Output of a DFT surrogate for possibly hypothetical materials

[ML-r²SCAN+U] Ta2MgO5 [P2/c, no. 13]: vibrational free energy (100 K) = 65 meV/atom